Surrogate-model predictions

Zr(0001) on ZnAl2O4(001) (spinel structure) by ML-r2SCAN+rVV10 (remark: this method failed a lab check: a work of adhesion's change between two substrates) → interfacial cleavage energy 2.02 J/m2
TiSi2(010) (Fddd) on an orthorhombic Ag5SbS4(110) substrate by ML-r2SCAN+rVV10 (remark: this method failed a lab check: work of separation) → work of separation (WoS) 1.64 J/m2
cubic V3Sn(100) on a cubic PbSe(100) substrate by ML-r2SCAN+rVV10 (remark: this method failed a lab check: work of separation) → work of separation (WoS) 1.71 J/m2
cubic LiGa(111) on a cubic TaIr3(100) substrate by ML-r2SCAN+rVV10 → work of separation (WoS) 3.77 J/m2
trigonal Zr5Te6(11-20) on a rhombohedral LiPb(10-11) substrate by ML-r2SCAN+rVV10 → work of separation (WoS) 1.18 J/m2
hexagonal V2GaC(0001) on a hexagonal BeO(10-10) substrate by ML-r2SCAN+rVV10 (remark: this method failed a lab check: work of separation) → work of separation (WoS) 1.49 J/m2
cubic TaN(100) on a tetragonal Mo2N(101) substrate by ML-r2SCAN+rVV10 → work of separation (WoS) 3.92 J/m2
hexagonal NbGe2(0001) on a cubic K2Te(111) substrate by ML-r2SCAN+rVV10 (remark: this method failed a lab check: work of separation) → work of separation (WoS) 0.44 J/m2
rhombohedral Ni3C(01-12) on a cubic YPt3(111) substrate by ML-r2SCAN+rVV10 → work of separation (WoS) 3.65 J/m2
cubic K(110) on a cubic LaB6(111) substrate by ML-r2SCAN+rVV10 → work of separation (WoS) 0.84 J/m2
Im-3m Cs(100) on Fm-3m Ag(100) by ML-r2SCAN+rVV10 → work of separation (WoS) 0.81 J/m2
cubic CaSe(100) on a tetragonal AgGaS2(101) substrate by ML-r2SCAN+rVV10 → work of separation (WoS) 0.53 J/m2
Ti-terminated Ti3SiC2(0001)/Sr(111) interface by ML-r2SCAN+rVV10 (remark: this method has passed no lab check, and failed one on pairs that react) → interfacial cleavage energy 1.79 J/m2
ZnGa2O4(001)/CoAl(110) interface by ML-r2SCAN+rVV10 (remark: this method failed a lab check: a work of adhesion's change between two substrates) → interfacial cleavage energy 1.35 J/m2
Pm-3n Cr3Si(100) on Pnnm CaCl2(100) by ML-r2SCAN+rVV10 (remark: this method failed a lab check: work of separation) → work of separation (WoS) 0.73 J/m2
cubic GaN(110) on a tetragonal CdZnTe2(100) [zincblende (110)] substrate by ML-r2SCAN+rVV10 → work of separation (WoS) 0.98 J/m2